# Output of a DFT surrogate for known or invented materials (not first-principles results)

formula; symmetry; method; −Re(ε)/Im(ε) at a wavelength of 633 nm
Au4Ba2SrY3; P-4m2; ML-r²SCAN; 0.54
LaTaSi4; F-43m; ML-r²SCAN; 0.06
CoV3; P4/mmm; ML-r²SCAN; 0.10
AgCuSr2; Amm2; ML-r²SCAN; 0.77
Ca2AuGa; Amm2; ML-r²SCAN; 0.81
Ga6In4Sn5Sr2Zn2; R3m; ML-r²SCAN; 0.50
Ca2Ir2Rh3B4; Fmmm; ML-r²SCAN; 0.04
Al2Tb2Ti; Cmmm; ML-r²SCAN; 0.05
Au2GeSb; Pmmn; ML-r²SCAN; 0.95
RhZn4; I4/m; ML-r²SCAN; 0.17
AgSc2Sr2; Immm; ML-r²SCAN; 0.44
Ag6PdZn2; Immm; ML-r²SCAN; 2.74
Ba5Ga4Mg4; I4/m; ML-r²SCAN; 0.13
NiSr3Zn2; Pnma; ML-r²SCAN; 0.65
Sr4Al24Ag12Ge13; P-6m2; ML-r²SCAN; 0.09
Nb4Rh5Mg; P4/mmm; ML-r²SCAN; 0.06
LaZr8Fe2AgPd8; P4/mmm; ML-r²SCAN; 0.12
C15 PuRh2; -; ML-r²SCAN; 0.32
AlTi3W; C2/m; ML-r²SCAN; 0.02
O3Sc4Se; P6_3/mmc; ML-r²SCAN; 1.39
Co2Ni2Rh; C2/m; ML-r²SCAN; 0.43
Zr8SnGe3; Cmmm; ML-r²SCAN; 0.01
PtRhSn; F-43m; ML-r²SCAN; 0.27
B5Pt9Zn3; P-62m; ML-r²SCAN; 0.02